Task: estimate the ML-r²SCAN+rVV10 with HSE06 band edges result for P$\bar{4}$m2 Ga$_{2}$AsP(001) [zincblende (100)] contacted by Fm$\bar{3}$m PtIn$_{2}$(110) (remark: this method failed a lab check).
Answer: electron Schottky barrier 1.19 eV

Task: estimate the ML-r²SCAN+rVV10 with HSE06 band edges result for F$\bar{4}$3m Li$_{2}$AgSb(110) contacted by Fm$\bar{3}$m Al(100) (remark: this method failed a lab check).
Answer: electron Schottky barrier 0.78 eV

Q: What does ML-r²SCAN+rVV10 with HSE06 band edges give for Pnma LaYO$_{3}$(001) contacted by Cmc2$_{1}$ WP$_{2}$(021) (remark: this method failed a lab check)?
A: The electron Schottky barrier is 3.04 eV.

Task: estimate the ML-r²SCAN+rVV10 with HSE06 band edges result for Cmcm YSi(111) on Fd-3m C(110) (remark: this method failed a lab check).
Answer: electron Schottky barrier 4.29 eV

Q: What does ML-r²SCAN+rVV10 with HSE06 band edges give for Pmn2$_{1}$ Cu$_{2}$MgSiSe$_{4}$(110) contacted by Fd$\bar{3}$m YNi$_{2}$(111) (remark: this method failed a lab check)?
A: The electron Schottky barrier is 0.76 eV.

Task: estimate the ML-r²SCAN+rVV10 with HSE06 band edges result for Fm$\bar{3}$m MgSe(100) contacted by Pm$\bar{3}$m NbRh$_{3}$(110) (remark: this method failed a lab check).
Answer: electron Schottky barrier 0.61 eV

Q: What does ML-r²SCAN+rVV10 with HSE06 band edges give for Fm$\bar{3}$m MgS(100) contacted by P6$_{3}$/mmc Cr$_{2}$AlC(0001) (remark: this method failed a lab check)?
A: The electron Schottky barrier is 0.33 eV.

Task: estimate the ML-r²SCAN+rVV10 with HSE06 band edges result for P63/mmc Hf(10-11) on P-31m SrSb2O6(11-20) (remark: this method failed a lab check).
Answer: electron Schottky barrier 0.36 eV

Q: What does ML-r²SCAN+rVV10 with HSE06 band edges give for P63/mmc Zr(0001) on R-3c Ba3W2O9(11-23) (remark: this method failed a lab check)?
A: The electron Schottky barrier is 0.55 eV.

Q: What does ML-r²SCAN+rVV10 with HSE06 band edges give for F$\bar{4}$3m InSb(110) contacted by Pm$\bar{3}$m TiIr$_{3}$(110) (remark: this method failed a lab check)?
A: The electron Schottky barrier is -0.17 eV.

Q: What does ML-r²SCAN+rVV10 with HSE06 band edges give for Fm-3m PaAs(100) on R3m MoS2(0001) (remark: this method failed a lab check)?
A: The electron Schottky barrier is 0.38 eV.

Task: estimate the ML-r²SCAN+rVV10 with HSE06 band edges result for Pmmn RuB2(001) on C2/c BiVO4(11-1) (remark: this method failed a lab check).
Answer: electron Schottky barrier 0.54 eV

Task: estimate the ML-r²SCAN+rVV10 with HSE06 band edges result for Pm$\bar{3}$m CsAu(110) contacted by P4/mmm TiAl(101) (remark: this method failed a lab check).
Answer: electron Schottky barrier -0.11 eV

Task: estimate the ML-r²SCAN+rVV10 with HSE06 band edges result for F$\bar{4}$3m TiNiSn(100) contacted by Fm$\bar{3}$m Au(110) (remark: this method failed a lab check).
Answer: electron Schottky barrier 0.10 eV

Task: estimate the ML-r²SCAN+rVV10 with HSE06 band edges result for P6$_{3}$/m AcCl$_{3}$(11$\bar{2}$0) contacted by Fd$\bar{3}$m LuIr$_{2}$(111) (remark: this method failed a lab check).
Answer: electron Schottky barrier 1.70 eV

Q: What does ML-r²SCAN+rVV10 with HSE06 band edges give for R-3m Pt3Te4(0001) on Cmcm Al2TiO5(011) (remark: this method failed a lab check)?
A: The electron Schottky barrier is 1.53 eV.